Neural-network predictions for materials that may not exist (not calculations):

With ML-DFT-r2SCAN, we obtain for Ga9Sb8N (P1, no. 1) an incompressibility of 56 GPa. With ML-r²SCAN+U, we obtain for Sb2V4O9 (Pbcn) an incompressibility of 108 GPa.